Estimated by a model fitted to DFT

Compound; Theory; Remark; Work of separation [J/m²]
cubic MgTe₂(100) on tetragonal Sr₄P₂O(001); ML-estimated r2SCAN+rVV10; -; 1.55
cubic TmMg(100) on cubic BaSe(100); ML-estimated r2SCAN+rVV10; this method failed a lab check: work of separation; 0.88
Fm-3m TiN(100) on P21/m HfTe3(001); ML-estimated r2SCAN+rVV10; -; 1.16
orthorhombic ScSi(010) on tetragonal Nb₅Te₄(100); ML-estimated r2SCAN+rVV10; -; 0.7
Fd-3m ScNi2(110) on P63/m Si3N4(10-10); ML-estimated r2SCAN+rVV10; this method failed a lab check: work of separation; 3.35
Im-3m K(110) on P63/mmc Zr(10-10); ML-estimated r2SCAN+rVV10; -; 0.9
cubic SrO(100) on orthorhombic Ta₃I₇(001); ML-estimated r2SCAN+rVV10; -; 0.25
cubic Ni(100) on tetragonal Cu₂CdSnS₄(001); ML-estimated r2SCAN+rVV10; this method failed a lab check: work of separation; 2.51
rhombohedral KHoS₂(0001) on trigonal La₂O₃(0001); ML-estimated r2SCAN+rVV10; -; 0.28
trigonal BeF₂(10-10) on rhombohedral Bi₄Te₃(10-14); ML-estimated r2SCAN+rVV10; -; 0.57
hexagonal MgMoN₂(0001) on orthorhombic Ca₂Ge(100); ML-estimated r2SCAN+rVV10; -; 2.21
tetragonal Nb₄N₅(001) on cubic MgO(100); ML-estimated r2SCAN+rVV10; this method failed a lab check: work of separation; 0.76